1. RuPSe in P21/c, Cl on Se's site: ML-r2SCAN with HSE06 band edges (remark: further charges may be stable) (0/+) defect level above the top of the valence band 0.38 eV